Estimates for ideal, clean interfaces

Compound & Method & Remark & Work of separation [J/m²] \\
\hline
Mg(0001) [P6$_{3}$/mmc]/Ba$_{3}$As$_{2}$O$_{8}$(0001) [R$\bar{3}$m] stack & ML-estimated r2SCAN+rVV10 & this method failed a lab check: work of separation & 0.35 \\
TaON(100) [P2$_{1}$/c]/Sr$_{3}$BiN(100) [Pm$\bar{3}$m] stack & ML-estimated r2SCAN+rVV10 & - & 2 \\
Os(0001) [P6$_{3}$/mmc]/Ti$_{2}$GaC(10$\bar{1}$0) [P6$_{3}$/mmc] stack & ML-estimated r2SCAN+rVV10 & - & 2.71 \\
TaN(100) [Fm$\bar{3}$m]/KH(100) [Fm$\bar{3}$m] stack & ML-estimated r2SCAN+rVV10 & this method failed a lab check: work of separation & 0.75 \\
AlTi$_{4}$N$_{3}$(0001) [P6$_{3}$/mmc]/InS(101) [Pnnm] stack & ML-estimated r2SCAN+rVV10 & this method failed a lab check: work of separation & 3.41 \\
Ti$_{8}$C$_{5}$(01$\bar{1}$5) [R$\bar{3}$m]/PdCoO$_{2}$(01$\bar{1}$2) [R$\bar{3}$m] stack & ML-estimated r2SCAN+rVV10 & - & 3.17 \\
TiGe$_{2}$(010) [Fddd]/Ga(100) [Cmce] stack & ML-estimated r2SCAN+rVV10 & - & 1.68 \\
Ta$_{2}$C(0001) [P$\bar{3}$m1]/Cs$_{2}$S(100) [Pnma] stack & ML-estimated r2SCAN+rVV10 & this method failed a lab check: work of separation & 0.55 \\
RuO$_{2}$(101) [P4$_{2}$/mnm]/Fe$_{3}$C(110) [Pnma] stack & ML-estimated r2SCAN+rVV10 & - & 3.71 \\
Mo(110) [Im$\bar{3}$m]/TlBiS$_{2}$(10$\bar{1}$4) [R$\bar{3}$m] stack & ML-estimated r2SCAN+rVV10 & this method failed a lab check: work of separation & 2.78 \\
TmTl(111) [Pm$\bar{3}$m]/IrGe(001) [Pnma] stack & ML-estimated r2SCAN+rVV10 & - & 2.93 \\
ZnSe(110) [F$\bar{4}$3m]/InP(100) [F$\bar{4}$3m] stack & ML-estimated r2SCAN+rVV10 & - & 0.69 \\
Im-3m V(110) on Pnnm In4Te3(010) & ML-estimated r2SCAN+rVV10 & this method failed a lab check: work of separation & 2.04 \\
YGe(111) [Cmcm]/Fe(111) [Im$\bar{3}$m] stack & ML-estimated r2SCAN+rVV10 & - & 2.92 \\
Ge(110) [Fd$\bar{3}$m]/SiO$_{2}$(10$\bar{1}$1) [P3$_{2}$21] stack & ML-estimated r2SCAN+rVV10 & - & 1.81 \\
R-3m RbTbS2(10-14) on Pnnm FeP2(001) & ML-estimated r2SCAN+rVV10 & - & 0.97 \\
Ta(111) [Im$\bar{3}$m]/Gd$_{2}$BiO$_{2}$(101) [I4/mmm] stack & ML-estimated r2SCAN+rVV10 & - & 2.7 \\
Fe$_{2}$B(001) [I4/mcm]/Cu$_{3}$Au(100) [Pm$\bar{3}$m] stack & ML-estimated r2SCAN+rVV10 & - & 4.38 \\
P-62m Pd2Si(11-21) on I-43d Th3P4(110) & ML-estimated r2SCAN+rVV10 & this method failed a lab check: work of separation & 1.85 \\
Pt$_{2}$Ge$_{3}$(100) [Pnma]/GaGeTe(0001) [R$\bar{3}$m] stack & ML-estimated r2SCAN+rVV10 & this method failed a lab check: work of separation & 0.69 \\
Pd(110) [Fm$\bar{3}$m]/Hf$_{3}$Al$_{3}$C$_{5}$(0001) [P6$_{3}$/mmc] stack & ML-estimated r2SCAN+rVV10 & - & 4.57 \\
Fd-3m TiW(100) [bcc (100)] on R-3c Ni3C(10-14) & ML-estimated r2SCAN+rVV10 & - & 5.14 \\
Mo$_{2}$N(001) [I4$_{1}$/amd]/NaBr(100) [Fm$\bar{3}$m] stack & ML-estimated r2SCAN+rVV10 & this method failed a lab check: work of separation & 0.61 \\
HfW$_{2}$(110) [Fd$\bar{3}$m]/Y$_{2}$BiO$_{2}$(001) [I4/mmm] stack & ML-estimated r2SCAN+rVV10 & - & 3.08 \\